These calculated values have been blurred a little, so none is exact.

Evaluating the complex binding energy ((Ba(Hf)–S(O))′′ formed from Ba(Hf)′′ + S(O)×, isolated defects minus complex) for substitutional sulfur on the oxygen site next to substitutional barium on the hafnium site in monoclinic HfO2 (P21/c, no. 14) with approximate HSE06 gives 0.60 eV.
For the GaN–In0.125Al0.625Ga0.25N heterointerface, strained to Al0.25Ga0.75N (0001) (remark: this method failed a lab check: barrier for holes), the approximate HSE06 + SOC VBO (GaN − In0.125Al0.625Ga0.25N) is about 0.2 eV.
Here the CBO (MoSTe − WS2) for 1L-MoSTe/1L-WS2 is given by approximate r2SCAN+rVV10 with HSE06 band edges as about 0.04 eV.
Method: approximate PBE0; property: trap level Et − Ev (2-/3-); structure: a vacancy of Sn next to interstitial H in rutile SnO2 (P42/mnm) (remark: v_Sn–H_i can rearrange into a lower defect); value: 2.6 eV.
According to approximate r2SCAN with HSE06 band edges, the p-SBH for W on a 3C-SiC (001) substrate (remark: this method failed its lab check) equals about 1.4 eV.
Checked the approximate HSE06 metastable trap depth Ec − Et (0/-) for substitutional hafnium on the lanthanum site next to substitutional fluorine on the oxygen site in hexagonal La2O3 (P-3m1, no. 164) and got 0.21 eV.
Density functional theory with approximate r2SCAN puts the ΔE vs. main interface site (N site, GaN atomic layer 4) for C in place of N at the interface of In0.25Ga0.75N on GaN(0001) (2.85×10¹⁴ per cm²) at about 0.19 eV.
With approximate r2SCAN, the three-dimensional migration energy for migration of the copper interstitial in bixbyite In2O3 (charge state +2, unpaired electrons: 1) is about 0.0 eV.
Evaluating the ΔEm ([0 0 1] direction) for migration of the ruthenium interstitial in polar orthorhombic HfO2 (charge state +1, unpaired electrons: 1) with approximate r2SCAN gives about 2.1 eV.
Our approximate r2SCAN+rVV10 with HSE06 band edges estimate of the VBO (Mo0.25W0.75Te2 − WTe2) for 1L-WTe2/1L-W0.75Mo0.25Te2 (remark: this method failed a lab check: barrier for holes) is -0.3 eV.
